Machine-learning estimates, not calculations

| compound | space group | system | functional | result |
|---|---|---|---|---|
| α-Al2O3 | - | Ca on the Al sublattice immediately neighbouring Te substituting for O | estimated HSE06 | binding energy associated with Ca_Al(+1) + Te_O(+4) → Ca_Al–Te_O(+5) 2.89 eV |
| InGaZnO4 | P2/m | F atom occupying an O site beside Ca at a Zn site, an ordered alloy | ML-HSE06 | binding energy for Ca_Zn(0) + F_O(+1) → Ca_Zn–F_O(+1) 0.18 eV |
| bixbyite In2O3 | - | Sr occupying one In site and an extra In atom between lattice sites on neighbouring sites | ML-HSE06 | binding energy (positive if they attract) (Fermi level at mid-gap) 1.91 eV |
| diamond cubic Si | Fd-3m | complex of a Li interstitial and a Mn interstitial | surrogate HSE06 | E_B (neutral) 0.49 eV |